Output of a DFT surrogate for possibly hypothetical materials:

At the ML-r²SCAN level, the Sn₃Al–ZrO₂ interface, with 7 O/nm² at the interface (remark: a learned potential made the glass; this method failed a lab check) shows an effective work function of 4.22 eV.
According to ML-r²SCAN, the AuHf–HfO₂ interface, with 2 O/nm² at the interface (remark: a learned potential made the glass; this method failed a lab check) has an effective work function of 3.64 eV.
According to ML-r²SCAN, the largely disordered IrPb–HfSiO₄ interface (remark: a learned potential made the glass; this method failed a lab check) has an effective work function of 4.32 eV.
According to ML-r²SCAN, the HfPd–HfO₂ interface (remark: a learned potential made the glass; this method failed a lab check) has an effective work function of 3.59 eV.
According to ML-r²SCAN, the Ir₃Ta–SiO₂ interface (remark: a learned potential made the glass; this method failed a lab check) has an effective work function of 4.56 eV.
At the ML-r²SCAN level, the largely disordered MgRu–HfO₂ interface (remark: a learned potential made the glass; this method failed a lab check) shows an effective work function of 3.74 eV.
According to ML-r²SCAN, the crystalline V₃HfN₄–Al₂O₃ interface (remark: a learned potential made the glass; this method failed a lab check) has an effective work function of 3.48 eV.
According to ML-r²SCAN, W3Sn on amorphous SiO2 (remark: a learned potential made the glass; this method failed a lab check) has an effective work function of 4.41 eV.
According to ML-r²SCAN, the crystalline HfMg–Al₂O₃ interface, with 7 O/nm² at the interface (remark: a learned potential made the glass; this method failed a lab check) has an effective work function of 3.20 eV.
At the ML-r²SCAN level, the crystalline Nb₃Al–ZrO₂ interface (remark: a learned potential made the glass; this method failed a lab check) shows an effective work function of 3.71 eV.
According to ML-r²SCAN, the crystalline Ag₃Nb–HfO₂ interface, with 2 O/nm² at the interface (remark: a learned potential made the glass; this method failed a lab check) has an effective work function of 4.27 eV.
At the ML-r²SCAN level, Nb3Y on amorphous HfO2 (remark: a learned potential made the glass; this method failed a lab check) shows an effective work function of 3.37 eV.